Machine-learning estimates, not calculations

compound & symmetry & case & functional & remark & result \\
\hline
ZnSe & F-43m, cubic & interstitial arsenic diffusion, zinc-blende, q=+1 & ML-estimated DFT (r2SCAN) & - & migration barrier 0.66 eV \\
hexagonal La$_{2}$O$_{3}$ & - & defect pair of boron on the lanthanum site and zinc on the lanthanum site & surrogate hybrid DFT (HSE06) & shallow levels aren't counted & transition level above valence band (+1/0) 0.98 eV \\
2H-MoS$_{2}$ & - & defect pair of nitrogen on the sulfur site and zirconium on the molybdenum site & estimated hybrid DFT (HSE06) & - & binding energy (positive if they attract) (N_S(-1) + Zr_Mo(-2) → N_S–Zr_Mo(-3)) -0.8 eV \\
ZrSiO$_{4}$ & I4$_{1}$/amd, tetragonal & interstitial vanadium diffusion, zircon-type, q=+5 & ML-estimated hybrid DFT (HSE06) & - & migration barrier 1 eV \\
monoclinic HfO$_{2}$ & - & defect pair of lutetium on the hafnium site and interstitial iron & surrogate hybrid DFT (HSE06) & - & binding energy (positive if they attract) (Fermi level at the host's own trapped hole's level) 0.71 eV \\
wurtzite AlN & P63mc & Ag on Al's site next to Sc on Al's site & ML-predicted hybrid DFT (HSE06) & - & binding energy (positive if they attract) (Ag_Al(-1) + Sc_Al(0) → Ag_Al–Sc_Al(-1)) 0.11 eV \\
h-BN & - & defect pair of fluorine on the nitrogen site and silicon on the nitrogen site & ML-estimated hybrid DFT (HSE06) & - & binding energy (positive if they attract) (between neutral defects) 2.56 eV \\
CuAu-I ordered In$_{0.5}$Ga$_{0.5}$As & - & defect pair of scandium on the indium site and tungsten on the indium site, ordered alloy & surrogate hybrid DFT (HSE06) & shallow levels aren't counted & transition level above valence band (+3/+2) 0.05 eV \\
GaN & P6$_{3}$mc, hexagonal & interstitial tungsten diffusion, wurtzite, q=0 & estimated DFT (r2SCAN) & - & migration barrier 1.49 eV \\
B4 ZnO & - & defect pair of interstitial copper and interstitial vanadium & ML-predicted hybrid DFT (HSE06) & - & binding energy (positive if they attract) (Cu_i(+1) + vanadium_i(+2) → Cu_i–vanadium_i(+3)) -0.64 eV \\
Cu & Fm-3m, cubic & vacancy-assisted diffusion of substitutional strontium on copper sites, fcc & ML-estimated DFT (r2SCAN) & - & migration barrier 1.28 eV \\
alpha-quartz SiO$_{2}$ & P3$_{2}$21, trigonal & defect pair of strontium on the silicon site and interstitial hydrogen & ML-predicted hybrid DFT (HSE06) & - & binding energy (positive if they attract) (Fermi level at the valence band's top) 0.54 eV \\
WSe$_{2}$ & P6$_{3}$/mmc, hexagonal & interstitial zirconium diffusion, bulk 2H, q=+1 & surrogate DFT (r2SCAN) & - & migration barrier 1.81 eV \\
β-Ga$_{2}$O$_{3}$ & C2/m, monoclinic & defect pair of tin on the gallium site and interstitial sodium & estimated hybrid DFT (HSE06) & shallow levels aren't counted & transition level above valence band (+2/0) 4.13 eV \\
zinc-blende CdTe & F-43m, cubic & defect pair of gallium on the cadmium site and interstitial chromium & estimated hybrid DFT (HSE06) & shallow levels aren't counted & transition level below conduction band (+2/+1) 0.92 eV \\
sapphire (Al$_{2}$O$_{3}$) & - & defect pair of iron on the aluminum site and an oxygen monovacancy & ML-predicted hybrid DFT (HSE06) & - & binding energy (positive if they attract) (Fe_Al(0) + v_O(+1) → Fe_Al–v_O(+1)) 1.35 eV \\